Surrogate-model predictions

{"compound": "CdTe", "system": "Sc-vacancy pair (Sc(Cd)–V(Te))", "method": "estimated HSE06", "binding energy of the complex (isolated defects minus complex) for Fermi level in the middle of the gap [eV]": -0.57}
{"compound": "ordered Hf0.5Zr0.5O2", "space_group": "Pc", "system": "Fe-Ti pair (Fe(Hf)–Ti(Hf)), alloy with ordered site occupancy", "method": "estimated HSE06", "binding energy of the complex (isolated defects minus complex) for Fe(Hf)′′ + Ti(Hf)′′ -> (Fe(Hf)–Ti(Hf))′′′′ [eV]": -0.44}
{"compound": "baddeleyite-type HfO2", "system": "La-Mo pair (La(Hf)–Mo(Hf))", "method": "ML-predicted HSE06", "binding energy of the complex (isolated defects minus complex) for La(Hf)′ + Mo(Hf)^{×} -> (La(Hf)–Mo(Hf))′ [eV]": 0.15}
{"compound": "Si", "system": "pair made of As on a lattice site and vanadium on a lattice site", "method": "estimated HSE06", "binding energy of the complex (isolated defects minus complex) for Fermi level in the middle of the gap [eV]": 0.48}
{"compound": "GaN", "system": "Cl-Li pair (Cl(N)–Li(i))", "method": "surrogate HSE06", "binding energy of the complex (isolated defects minus complex) for Cl(N)^{••} + Li(i)^{•} -> (Cl(N)–Li(i))^{•••} [eV]": -0.85}
{"compound": "2H-MoS2", "system": "Br-O pair (Br(S)–O(S))", "method": "ML-predicted HSE06", "binding energy of the complex (isolated defects minus complex) for neutral defects [eV]": 0.1}
{"compound": "β-Ga2O3", "system": "Al-Ta pair (Al(Ga)–Ta(Ga))", "method": "estimated HSE06", "binding energy of the complex (isolated defects minus complex) for Al(Ga)^{×} + Ta(Ga)^{×} -> (Al(Ga)–Ta(Ga))^{×} [eV]": 0.02}
{"compound": "β-Si3N4", "space_group": "P63/m", "system": "O-Zr pair (O(N)–Zr(Si))", "method": "surrogate HSE06", "binding energy of the complex (isolated defects minus complex) for O(N)^{•} + Zr(Si)^{×} -> (O(N)–Zr(Si))^{•} [eV]": 0.71}
{"compound": "zinc-blende Si0.5Ge0.5", "system": "B-N pair (B(Si)–N(Si)), alloy with ordered site occupancy", "method": "ML-estimated HSE06", "binding energy of the complex (isolated defects minus complex) for Fermi level at the conduction band minimum [eV]": -0.23}
{"compound": "zinc-blende SiC", "system": "Se-vacancy pair (Se(Si)–V(C))", "method": "ML-HSE06", "binding energy of the complex (isolated defects minus complex) for Se(Si)^{•} + V(C)^{×} + e⁻ -> (Se(Si)–V(C))^{×} [eV]": 3.2}
{"compound": "m-ZrO2", "system": "N-Zr pair (N(O)–Zr(O))", "method": "ML-estimated HSE06", "binding energy of the complex (isolated defects minus complex) for N(O)^{•} + Zr(O)^{••••••} -> (N(O)–Zr(O))^{•••••••} [eV]": 0.66}
{"compound": "BN", "space_group": "F-43m", "system": "O on N's site next to interstitial vanadium (V, which isn't a vacancy)", "method": "ML-HSE06", "binding energy of the complex (isolated defects minus complex) for Fermi level in the middle of the gap [eV]": -0.61}
{"compound": "InGaZnO4", "space_group": "P2/m", "system": "F on O's site next to Fe on Ga's site, an ordered alloy", "method": "ML-predicted HSE06", "binding energy of the complex (isolated defects minus complex) for neutral defects [eV]": 0.92}
{"compound": "Si2N2O", "space_group": "Cmc21", "system": "N-Sc pair (N(O)–Sc(Si))", "method": "surrogate HSE06", "binding energy of the complex (isolated defects minus complex) for N(O)^{×} + Sc(Si)′ -> (N(O)–Sc(Si))′ [eV]": -0.07}
{"compound": "alpha-quartz SiO2", "space_group": "P3221", "system": "interstitial Li next to interstitial O", "method": "surrogate HSE06", "binding energy of the complex (isolated defects minus complex) for neutral defects [eV]": 4.97}
{"compound": "ZnSe", "system": "P-Ni pair (P(Zn)–Ni(i))", "method": "ML-estimated HSE06", "binding energy of the complex (isolated defects minus complex) for P(Zn)^{×} + Ni(i)^{×} -> (P(Zn)–Ni(i))^{×} [eV]": 0.65}
{"compound": "α-Al2O3", "space_group": "R-3c", "system": "Li on Al's site next to Zr on Al's site", "method": "ML-predicted HSE06", "binding energy of the complex (isolated defects minus complex) for neutral defects [eV]": 5.89}
{"compound": "α-quartz GeO2", "system": "Ti-K pair (Ti(Ge)–K(i))", "method": "surrogate HSE06", "binding energy of the complex (isolated defects minus complex) for Ti(Ge)^{×} + K(i)^{•} -> (Ti(Ge)–K(i))^{•} [eV]": 0.19}
{"compound": "Ge", "system": "Bi-Te pair (Bi(Ge)–Te(Ge))", "method": "ML-estimated HSE06", "binding energy of the complex (isolated defects minus complex) for neutral defects [eV]": 0.33}
{"compound": "GaP", "system": "W-H pair (W(Ga)–H(i))", "method": "ML-HSE06", "binding energy of the complex (isolated defects minus complex) for W(Ga)^{×} + H(i)^{•} -> (W(Ga)–H(i))^{•} [eV]": 1.15}
{"compound": "InP", "system": "Ge-S pair (Ge(In)–S(P))", "method": "ML-predicted HSE06", "binding energy of the complex (isolated defects minus complex) for Ge(In)^{•} + S(P)^{•} + 2 e⁻ -> (Ge(In)–S(P))^{×} [eV]": -0.26}
{"compound": "AlN", "system": "C-W pair (C(N)–W(Al))", "method": "ML-estimated HSE06", "binding energy of the complex (isolated defects minus complex) for C(N)^{×} + W(Al)^{••} -> (C(N)–W(Al))^{••} [eV]": 2.68}
{"compound": "HfSiO4", "space_group": "I41/amd", "system": "N-Na pair (N(O)–Na(Hf))", "method": "ML-HSE06", "binding energy of the complex (isolated defects minus complex) for N(O)^{×} + Na(Hf)′′ -> (N(O)–Na(Hf))′′ [eV]": 1.39}
{"compound": "rutile SnO2", "space_group": "P42/mnm", "system": "C-Zn pair (C(O)–Zn(Sn))", "method": "ML-estimated HSE06", "binding energy of the complex (isolated defects minus complex) for C(O)^{••••} + Zn(Sn)′′ -> (C(O)–Zn(Sn))^{••} [eV]": 4.84}
{"compound": "bixbyite In2O3", "space_group": "Ia-3", "system": "Ca on In's site next to Sc on In's site", "method": "ML-predicted HSE06", "binding energy of the complex (isolated defects minus complex) for Ca(In)^{×} + Sc(In)^{×} -> (Ca(In)–Sc(In))^{×} [eV]": 0.34}
{"compound": "2H-WS2", "space_group": "P63/mmc", "system": "Cl-Na pair (Cl(S)–Na(i))", "method": "estimated HSE06", "binding energy of the complex (isolated defects minus complex) for Cl(S)^{×} + Na(i)^{•} -> (Cl(S)–Na(i))^{•} [eV]": -0.07}
{"compound": "anatase TiO2", "space_group": "I41/amd", "system": "Nb-Zr pair (Nb(Ti)–Zr(Ti))", "method": "estimated HSE06", "binding energy of the complex (isolated defects minus complex) for Nb(Ti)^{•} + Zr(Ti)^{×} -> (Nb(Ti)–Zr(Ti))^{•} [eV]": -0.04}
{"compound": "MgO", "system": "F-vacancy pair (F(O)–V(Mg))", "method": "estimated HSE06", "binding energy of the complex (isolated defects minus complex) for F(O)^{•} + V(Mg)′ -> (F(O)–V(Mg))^{×} [eV]": 1.02}
{"compound": "A-type La2O3", "system": "Mg-Sr pair (Mg(La)–Sr(La))", "method": "ML-predicted HSE06", "binding energy of the complex (isolated defects minus complex) for Mg(La)′ + Sr(La)′ -> (Mg(La)–Sr(La))′′ [eV]": 0.03}
{"compound": "ZnO", "system": "Ta-Cu pair (Ta(Zn)–Cu(i))", "method": "ML-predicted HSE06", "binding energy of the complex (isolated defects minus complex) for Fermi level at the conduction band minimum [eV]": -0.18}